About these data: all values are estimated by a machine-learned model of the named method and are neither calculated nor measured. Some random noise has been added.

For one Se atom in place of a host Si atom at the buried interface of V3Pd-covered Si(110) (remark: an idealized interface), we find the surrogate r2SCAN segregation energy (minimum dopant energy over interface sites minus its energy within the semiconductor) to be about -2.2 eV.
Property: bulk-to-interface segregation energy; system: C at a site normally held by Si at the EuSi2/Si(110) interface (remark: an idealized interface); surrogate r2SCAN value: -1.68 eV.
We report the surrogate HSE06 pair binding energy (neutral charge states, negative if unbound) for the first-neighbour pair formed by Hf at an interstitial site and As substituting for N in bulk hexagonal BN as 0.9 eV.
The surrogate r2SCAN+rVV10 data give the interfacial work of separation (both surfaces relaxed, impurity retained by the one that binds it more strongly) for the Ag(001)/Ta-ended Ta2AlC(0001) (211 MAX structure) interface with 9.2 atoms of N per square nanometre (remark: this method has passed no lab check, and failed one on pairs that react) as 1.5 J/m2.
Question: For Ge (Fd-3m) containing the Ag interstitial attached to a vacancy whose nearest neighbours include three Se, what is the trap binding energy (last interstitial only, all species neutral, positive if trapped) in surrogate HSE06? Answer: about 2.7 eV.
In this work, the pair binding strength (energy by which the neutral pair lies below its separate neutral constituents) for the nearest-neighbour pair of Ca at a site normally held by Si and substitutional Cu on the Si site in SiGe, ordered as zinc blende (the real alloy is random) at the surrogate HSE06 level is 1.02 eV.
For the Mo8P5/Si(111) heterointerface hosting O at an interstitial site (remark: an idealized interface), the interfacial segregation energy (energy at the preferred interface site, taking the semiconductor interior as zero) expected from surrogate r2SCAN is -0.9 eV.
Surrogate HSE06 binding energy (neutral pair relative to its separate neutral parts, positive if bound) for the first-neighbour pair formed by Pt at an interstitial site and one Cr atom in an interstitial position in Si2N2O (Cmc21): 2.6 eV.
